Estimates, from a fitted model

# ML-estimated energy gap [eV]; ML-estimated highest Raman-active frequency [cm⁻¹]
V$_{4}$In$_{0.08}$Ga$_{0.92}$S$_{8}$ | 0.27 450
AgBi$_{0.92}$Sm$_{0.08}$PbSe$_{3}$ | 0.43 170
Ga3BCO7 | 5.21 1700
Hf0.51Ti0.49Se2 | 0.32 270
KTi2YO6 | 3.31 820
Fe2LaSb3O12 | 2.31 800
Eu$_{0.99}$Sr$_{0.01}$Cu$_{2}$GeSe$_{4}$ | 1.87 270
Ge$_{0.95}$Si$_{0.05}$O$_{2}$ | 4.98 990
Lu$_{0.99}$Ce$_{0.01}$PO$_{4}$ (space group I4$_{1}$/amd, tetragonal) | 8.74 1100
LaGa$_{2}$BiO$_{6}$ | 3.03 740
Rb$_{4}$Ge(AsSe$_{3}$)$_{4}$ | 1.62 320
NaPr$_{0.1}$Gd$_{0.9}$HgS$_{3}$ | 2.76 330
GeO | 1.97 570
AlCoGaSe$_{4}$ | 2.04 370
La$_{6}$HfO$_{11}$ | 5.14 630
CrBr$_{0.03}$Cl$_{2.97}$ (space group R$\bar{3}$, rhombohedral) | 2.07 380
RbTbHfZnSe$_{5}$ | 1.80 260
Cs7Ga5O2 | 0.95 350
Dy0.01Er0.99Cl3 (space group C2/m) | 6.37 300
ScTl$_{0.99}$K$_{0.01}$Se$_{2}$ | 0.93 250
Ge0.02Pb0.98Se0.97S0.03 | 0.24 51
La$_{3}$WCl$_{2.94}$Br$_{0.06}$O$_{6}$ | 3.86 780
KGaPO$_{4}$F | 6.45 1100
Y$_{2}$OSe$_{2}$ | 2.35 440
SnTe$_{2}$Se$_{6}$ (space group C2/m, monoclinic) | 1.01 230
Sr2Ti0.15Si0.85Te2Se2 | 1.25 470
InP$_{0.38}$Sb$_{0.62}$ | 0.38 310
EuHfO3 | 2.25 620
Ba$_{3}$Ho$_{2}$(AsS$_{4}$)$_{4}$ | 2.48 450
NaAg2GaS3 | 2.41 380
MnN$_{6}$Si$_{4}$ (space group Pnnm, orthorhombic) | 4.30 1100
Nd$_{2}$Sn$_{0.8}$Ge$_{0.2}$S$_{5}$ | 1.67 360